Values estimated by a neural network (not simulated directly).

ML-DFT-r2SCAN run on amorphous SiO₂/HfO₂ with a mixed-oxide dipole layer (75% Tb, 25% Sm) (remark: a learned potential made the glass; this method failed a lab check; the HfO2 is largely crystalline) finished: threshold voltage shift ΔV_th = -0.436 V
ML-DFT-r2SCAN run on amorphous SiO₂/HfO₂ interface with 3.6×10¹⁴ beryllium atoms per cm² added as an oxide layer (remark: a learned potential made the glass; this method failed a lab check; the HfO2 is largely crystalline) finished: threshold voltage shift ΔV_th = 0.054 V
ML-DFT-r2SCAN run on amorphous SiO2/HfO2 with an oxide layer of 75% Ti and 25% Tm (remark: a learned potential made the glass; this method failed a lab check; the HfO2 is largely crystalline) finished: threshold voltage shift ΔV_th = -0.074 V
ML-DFT-r2SCAN run on amorphous SiO₂/HfO₂ with a mixed-oxide dipole layer (50% Rb, 50% Y) (remark: a learned potential made the glass; this method failed a lab check; the HfO2 is largely crystalline) finished: threshold voltage shift ΔV_th = -1.264 V
ML-DFT-r2SCAN run on amorphous SiO₂/HfO₂ with a mixed-oxide dipole layer (75% Pr, 25% P) (remark: a learned potential made the glass; this method failed a lab check; the HfO2 is largely crystalline) finished: threshold voltage shift ΔV_th = -0.520 V
ML-DFT-r2SCAN run on amorphous SiO2/HfO2 with an oxide layer of 75% Ho and 25% Nb (remark: a learned potential made the glass; this method failed a lab check; the HfO2 is largely crystalline) finished: threshold voltage shift ΔV_th = -0.228 V
ML-DFT-r2SCAN run on amorphous SiO₂/HfO₂ with a mixed-oxide dipole layer (75% Cs, 25% Mo) (remark: a learned potential made the glass; this method failed a lab check; the HfO2 is largely crystalline) finished: threshold voltage shift ΔV_th = -1.741 V
ML-DFT-r2SCAN run on amorphous SiO₂/HfO₂ with a mixed-oxide dipole layer (75% P, 25% V) (remark: a learned potential made the glass; this method failed a lab check; the HfO2 is largely crystalline) finished: threshold voltage shift ΔV_th = -0.457 V
ML-DFT-r2SCAN run on amorphous SiO₂–HfO₂ dielectric stack whose Gd–Dy–O interlayer contains 3.6×10¹⁴ cations per square centimetre (50% Gd and 50% Dy) (remark: a learned potential made the glass; this method failed a lab check; the HfO2 is largely crystalline) finished: threshold voltage shift ΔV_th = -0.414 V
ML-DFT-r2SCAN run on amorphous SiO2/HfO2 with an oxide layer of 50% Ac and 50% Sn, at 3.6×10¹⁴ cations/cm² (remark: a learned potential made the glass; this method failed a lab check; the HfO2 is largely crystalline) finished: threshold voltage shift ΔV_th = -0.401 V
ML-DFT-r2SCAN run on amorphous SiO₂/HfO₂ with a mixed-oxide dipole layer (75% Pm, 25% Ti) (remark: a learned potential made the glass; this method failed a lab check; the HfO2 is largely crystalline) finished: threshold voltage shift ΔV_th = -0.407 V
ML-DFT-r2SCAN run on amorphous SiO₂/HfO₂ with a mixed-oxide dipole layer (50% Lu, 50% Sn) (remark: a learned potential made the glass; this method failed a lab check; the HfO2 is largely crystalline) finished: threshold voltage shift ΔV_th = -0.131 V